Output of a DFT surrogate (not simulated directly):

- amorphous Al63Si37 oxide: ML-r²SCAN (remark: a learned potential made the glass) per-atom formation energy -3.03 eV/atom
- amorphous Ta2O5–Y2O3–TeO2 (46.1 mol% Ta2O5, 27.8 mol% Y2O3, 26.1 mol% TeO2): ML-r²SCAN (remark: a learned potential made the glass) εs 18.5
- amorphous Hf66P30Zr4 oxide: ML-r²SCAN+rVV10 (remark: a learned potential made the glass) energy of formation ΔEf -3.33 eV/atom
- Zr2SbAs (R3m): ML-r²SCAN bulk elastic modulus 112 GPa
- Nb3Mg (Fm-3m): ML-r²SCAN+rVV10 bulk elastic modulus 133 GPa
- HfTiO4 (P21/c), (111) slab: ML-r²SCAN ionization potential 7.59 eV
- Li2In3Si2Sb (Imm2), at 300 K: ML-r²SCAN+rVV10 lattice thermal conductivity κl in the absence of isotopic disorder 4.3 W m⁻¹ K⁻¹
- In0.8125Al0.1875As0.5P0.5/In0.6875Al0.3125As on MgS0.45Se0.55(001): ML-HSE06+SOC (remark: this method failed a lab check) conduction band offset ΔEc (positive if lower in In0.8125Al0.1875As0.5P0.5) -0.05 eV
- Pb2La2O7 (Fd-3m): ML-r²SCAN+rVV10 predicted band gap 1.43 eV
- amorphous ZrO2–HfO2–MgO–Ta2O5 (47.1 mol% ZrO2, 30.4 mol% HfO2, 17.8 mol% MgO, 4.7 mol% Ta2O5): ML-r²SCAN+rVV10 (remark: a learned potential made the glass) Young's modulus (Y) 136 GPa
- RhIn4 (I4mm): ML-r²SCAN (remark: without LO-TO splitting) maximum zone-center phonon frequency (no LO-TO splitting) 198 cm-1
- amorphous Si17Te27Se31S25 (at.%): ML-r²SCAN+D3 (remark: a learned potential made the glass) per-atom formation energy -0.23 eV/atom
- TeS2 (P-3m1), temperature: 300: ML-r²SCAN average LTC at 300 K excluding isotope scattering, from r2SCAN Boltzmann transport calculations 3.3 W m⁻¹ K⁻¹
- CsCeMnTe3 (Cmcm): ML-HSE06 predicted band gap 2.40 eV
- Mg2Ag9In (P-6m2): ML-r²SCAN formation energy from the elements -0.08 eV/atom
- Au2Pd2In (C2/c), (101) slab: ML-r²SCAN work function 4.87 eV
- NaAu6C3 (R3): ML-r²SCAN formation energy from the elements 0.09 eV/atom
- InAl7N8 (Cm), C substitutional on N (CN): ML-HSE06 (remark: further charges may be stable) ε(+1/0) − Ev 0.59 eV
- Mo2TeSe3 (P3m1): ML-r²SCAN (remark: without LO-TO splitting) maximum zone-center phonon frequency (no LO-TO splitting) 348 cm-1
- ErNiSb(110) (F-43m)/CdO(100) (Fm-3m) stack: ML-r²SCAN+rVV10 with HSE06 band edges (remark: 4f levels left out) valence band offset ΔEv (positive if lower in CdO) 1.93 eV
- amorphous Al0.59Si0.34Hf0.07O1.48N0.15: ML-r²SCAN+rVV10 (remark: a learned potential made the glass) energy of formation ΔEf -2.95 eV/atom
- LiAlSi2S6 (P-31c), (0001) surface: ML-r²SCAN+rVV10 ionization potential 6.69 eV
- Nb-terminated Nb2AlC(0001) (211 MAX type)/Cu(001) interface: ML-r²SCAN+rVV10 (remark: this method failed a lab check) interfacial cleavage energy 4.33 J/m2
- NaTlO2(10-14) (R-3m)/AgAlS2(101) (I-42d) stack: ML-r²SCAN+rVV10 with HSE06 band edges valence band offset ΔEv (positive if lower in AgAlS2) -1.16 eV
- C12H8In2O6U (Cc): ML-r²SCAN+rVV10 predicted band gap 2.16 eV
- BiAlGe6O16 (C2/m): ML-HSE06 predicted band gap 2.21 eV
- SrSb2B4O12 (C2/c), B self-interstitial (B_i), in the growth that favours it most: ML-r²SCAN with HSE06 band edges (remark: further charges may be stable) defect formation energy at mid-gap 2.96 eV
- ScN(100) (Fm-3m)/Te(10-10) (P3121) stack, lattice match 2: ML-r²SCAN+rVV10 with HSE06 band edges valence band offset ΔEv (positive if lower in Te) -0.30 eV
- YZrTe2As (R3m), (0001) slab: ML-RPBE adsorption energy of COOH calculated with the RPBE functional 0.69 eV
- Li5BiCl8 (P-31m): ML-r²SCAN hole effective mass 2.16 m₀
- Ca2TiO4 (C2221), O self-interstitial (O_i), in the growth that favours it most: ML-r²SCAN with HSE06 band edges (remark: further charges may be stable) defect formation energy at mid-gap 1.82 eV
- monolayer MoS2 on Bi(0001): ML-r²SCAN+rVV10 unrelaxed separation energy per unit area 0.30 J/m2